# Properties predicted by machine learning for materials that may not exist (not simulated directly)

[ML-DFT-r2SCAN] Co3WN4 (I-42m): log moment slope with log volume = 0.83